Estimated by a model fitted to DFT

We ran ML-predicted DFT-HSE06 on the Ge-H pair (Ge$_\text{W}$–H$_\text{i}$) in 2H-WSe$_{2}$ in #194 (remark: shallow levels aren't counted) and found that its acceptor ionization energy (0/-) is 0.19 eV.
We ran ML-predicted DFT-HSE06 on S on O's site next to interstitial H in alpha-Al2O3 in R-3c (remark: shallow levels aren't counted) and found that its trap level E$_{t}$ − E$_{v}$ (5+/3+) is 0.17 eV.
We ran ML-predicted DFT-HSE06 on As on Zr's site next to Nb on Zr's site in monoclinic ZrO2 in P21/c (remark: shallow levels aren't counted) and found that its acceptor ionization energy (0/-) is 4.03 eV.
We ran ML-estimated DFT-HSE06 on the As-S pair (As$_\text{Si}$–S$_\text{C}$) in β-SiC (remark: shallow levels aren't counted) and found that its trap level E$_{t}$ − E$_{v}$ (3+/+) is 1.5 eV.
We ran estimated DFT-r2SCAN on Ca migration by the interstitial mechanism in MoS2 in P63/mmc (bulk 2H, charge +2) and found that its migration barrier is 1.42 eV.
We ran surrogate DFT-HSE06 on the Zr-Ga pair (Zr$_\text{Ga}$–Ga$_\text{i}$) in wurtzite GaN in #186 (remark: shallow levels aren't counted) and found that its trap level E$_{t}$ − E$_{v}$ (4+/2+) is 1.52 eV.
We ran surrogate DFT-HSE06 on Al on In's site next to interstitial Cr in InGaZnO4 in P2/m (an ordered alloy) and found that its binding energy (> 0 is attractive) for (Al$_\text{In}$–Cr$_\text{i}$)$^{••}$ formed from Al$_\text{In}^{×}$ + Cr$_\text{i}^{••}$ is 0.45 eV.
We ran estimated DFT-HSE06 on the Be-Mg pair (Be$_\text{Ga}$–Mg$_\text{Ga}$) in GaSb-I and found that its binding energy (> 0 is attractive) for neutral defects is -0.21 eV.
When interstitial Li next to interstitial vanadium (V, which isn't a vacancy) in alpha-quartz SiO2 in P3221 is calculated with ML-estimated DFT-HSE06, the binding energy (> 0 is attractive) for (Li$_\text{i}$–vanadium$_\text{i}$)$^{•}$ formed from Li$_\text{i}^{•}$ + vanadium$_\text{i}^{×}$ is 0.45 eV.
When the As-vacancy pair (As$_\text{In}$–V$_\text{P}$) in zinc-blende InP in #216 is calculated with ML-predicted DFT-HSE06 (remark: shallow levels aren't counted), the trap level E$_{t}$ − E$_{v}$ (+/0) is 1.11 eV.
We ran ML-estimated DFT-HSE06 on the Li-O pair (Li$_\text{Si}$–O$_\text{i}$) in β-Si$_{3}$N$_{4}$ in #176 (remark: shallow levels aren't counted) and found that its trap level E$_{t}$ − E$_{v}$ (2-/3-) is 2.79 eV.
We ran ML-estimated DFT-r2SCAN on Pt interstitial migration in cuprite Cu$_{2}$O in #224 (+1 charge state) and found that its migration barrier is 0.76 eV.
We ran ML-DFT-r2SCAN on Mn interstitial migration in diamond-cubic Ge in #227 (+1 charge state) and found that its migration barrier is 0.34 eV.
When the Cu-N pair (Cu$_\text{i}$–N$_\text{i}$) in 2H-WS$_{2}$ in #194 is calculated with ML-DFT-HSE06, the binding energy (> 0 is attractive) for p-type limit, E$_{F}$ = E$_{v}$ is 0.07 eV.
We ran ML-predicted DFT-r2SCAN on O-vacancy-assisted migration of O-site I in wurtzite BeO in #186 (-1 charge state) and found that its migration barrier is 5.36 eV.
We ran ML-predicted DFT-HSE06 on Se on Si's site next to interstitial Fe in diamond cubic Si in Fd-3m and found that its binding energy (> 0 is attractive) for (Se$_\text{Si}$–Fe$_\text{i}$)$^{×}$ formed from Se$_\text{Si}^{×}$ + Fe$_\text{i}^{×}$ is 0.57 eV.
When the Ta-C pair (Ta$_\text{Sn}$–C$_\text{i}$) in tetragonal rutile SnO$_{2}$ is calculated with ML-DFT-HSE06, the binding energy (> 0 is attractive) for (Ta$_\text{Sn}$–C$_\text{i}$)$^{•}$ formed from Ta$_\text{Sn}^{•}$ + C$_\text{i}^{×}$ is 0.54 eV.
We ran surrogate DFT-HSE06 on Hf on Al's site next to Sn on Al's site in wurtzite AlN in P63mc and found that its binding energy (> 0 is attractive) for (Hf$_\text{Al}$–Sn$_\text{Al}$)′ formed from Hf$_\text{Al}^{×}$ + Sn$_\text{Al}$′ is 1.21 eV.
We ran estimated DFT-HSE06 on the Be-F pair (Be$_\text{i}$–F$_\text{i}$) in cubic diamond (C) and found that its binding energy (> 0 is attractive) for neutral defects is 5.37 eV.
We ran ML-predicted DFT-HSE06 on the Al-Na pair (Al$_\text{Ge}$–Na$_\text{Ge}$) in alpha-quartz GeO$_{2}$ and found that its binding energy (> 0 is attractive) for Fermi level at the host's own trapped hole's level is 1.15 eV.
We ran ML-DFT-r2SCAN on P interstitial migration in wurtzite ZnO in #186 (+1 charge state) and found that its migration barrier is 1.09 eV.
When Ba on La's site next to F on O's site in rhombohedral LaAlO3 in R-3c is calculated with surrogate DFT-HSE06, the binding energy (> 0 is attractive) for (Ba$_\text{La}$–F$_\text{O}$)$^{•}$ formed from Ba$_\text{La}^{×}$ + F$_\text{O}^{•}$ is 0.15 eV.
We ran ML-DFT-r2SCAN on Ga interstitial migration in rock-salt MgO in #225 (-1 charge state) and found that its migration barrier is 0.92 eV.
We ran ML-predicted DFT-r2SCAN on O interstitial migration in zinc-blende GaP in #216 (-2 charge state) and found that its migration barrier is 1.9 eV.